# Values estimated by a neural network for real and hypothetical materials (not simulated directly)

Compound & Space group & Method & Mean linear thermal expansion at 300 K by r2SCAN [10⁻⁶/K] \\
\hline
Y₃Ni₄Ga₄ & No. 71 & ML-r2SCAN, quasi-harmonic to first order & 13.2 \\
SnAg₄ & No. 87 & ML-r2SCAN, quasi-harmonic to first order & 23.5 \\